La4Ni3Ga (Pmm2) | ML-DFT (r2SCAN) | interband ε2 (1.5 eV) 25.9
Ca4SnBi2 (C2/m) | ML-r2SCAN+rVV10 | interband ε2 (1.5 eV) 11.1
SrAu2Zn2 (P4/nmm) | ML-DFT (r2SCAN) | interband ε2 (1.5 eV) 23.4
Ca4Sc2Cu34Au17 (P4/mbm) | ML-DFT (r2SCAN) | interband ε2 (1.5 eV) 16.7
Cu2Au2Zn (P4/mbm) | ML-DFT (r2SCAN) | interband ε2 (1.5 eV) 14.5
Mg3Mn2Ge7 (Cmmm) | ML-DFT (r2SCAN) | interband ε2 (1.5 eV) 32.1
Cu3AlC (Pm-3m) | ML-DFT (r2SCAN) | interband ε2 (1.5 eV) 13.6
BaZn11Si (C2/m) | ML-DFT (r2SCAN) | interband ε2 (1.5 eV) 53.2
Y4Sc2Ga3Ag2Au (P4/mmm) | ML-DFT (r2SCAN) | interband ε2 (1.5 eV) 26.2
Ba4Ca3Si4Ni4 (Pm) | ML-DFT (r2SCAN) | interband ε2 (1.5 eV) 15.3
Mg2Rh5Al (Pbam) | ML-DFT (r2SCAN) | interband ε2 (1.5 eV) 33.4
SrAu2BiAs (P21/m) | ML-r2SCAN+rVV10 | interband ε2 (1.5 eV) 16.3